The ML-estimated refractive index of NaGdZr3SiO10 is 1.9 (room temperature).
The ML-estimated refractive index of Al0.19Ga1.81O3 is 2.0 (room temperature).